Estimates for ideal, clean interfaces

With ML-r2SCAN+rVV10, we obtain for Im-3m W(110) on Fd-3m LuIr2(100) a work of separation of 4.93 J/m².

With ML-r2SCAN+rVV10, we obtain for body-centered cubic Na(100) covered by cubic FeNi3(110) a work of separation of 1.45 J/m².

With ML-r2SCAN+rVV10, we obtain for tetragonal Nb4O5(201) covered by tetragonal NbP(101) a work of separation of 2.3 J/m².

Calculations on cotunnite-type BaH2(100) covered by orthorhombic TiGe2(111) with ML-r2SCAN+rVV10 (remark: this method failed a lab check: work of separation) yield a work of separation of 1.04 J/m².

With ML-r2SCAN+rVV10, we obtain for orthorhombic GeAsSe(001) covered by cubic PbTe(100) a work of separation of 0.29 J/m².

Calculations on cubic CdTe(110) covered by cubic ScAs(100) with ML-r2SCAN+rVV10 (remark: this method failed a lab check: work of separation) yield a work of separation of 0.39 J/m².

Calculations on hexagonal BaAgP(11-20) covered by MAX-phase Zr2InN(0001) with ML-r2SCAN+rVV10 (remark: this method failed a lab check: work of separation) yield a work of separation of 2.43 J/m².

With ML-r2SCAN+rVV10, we obtain for Fm-3m Tl2PtCl6(111) on P3121 BaZnO2(10-10) a work of separation of 0.57 J/m².

Calculations on orthorhombic PtGe2(110) covered by fcc Cu(111) with ML-r2SCAN+rVV10 yield a work of separation of 2.12 J/m².

Calculations on tetragonal PdHg(111) covered by D0a Cu3Al(021) with ML-r2SCAN+rVV10 yield a work of separation of 2.8 J/m².

With ML-r2SCAN+rVV10, we obtain for tetragonal Ta3B2(100) covered by body-centered cubic Mo(100) a work of separation of 6.39 J/m².

Calculations on hexagonal Pt2Si3(10-10) covered by NaCl-type HoAs(100) with ML-r2SCAN+rVV10 yield a work of separation of 1.54 J/m².

Calculations on rutile-type IrO2(110) covered by cubic Laves phase ScNi2(110) with ML-r2SCAN+rVV10 yield a work of separation of 4.44 J/m².

With ML-r2SCAN+rVV10, we obtain for hexagonal PbI2(0001) [4H polytype] covered by hexagonal GaS(0001) a work of separation of 0.17 J/m².

With ML-r2SCAN+rVV10, we obtain for orthorhombic LaGaO3(110) covered by hexagonal Al5C3N(0001) a work of separation of 1.1 J/m².

Calculations on F-43m AlAs(110) on I4/mmm Sr2TiO4(001) with ML-r2SCAN+rVV10 yield a work of separation of 1.1 J/m².